{"formula": "amorphous Si88Ge12 oxynitride with 23% N", "xc": "ML-r2SCAN+rVV10", "remark": "a learned potential made the glass", "formation energy E_f [eV per atom]": -2.31}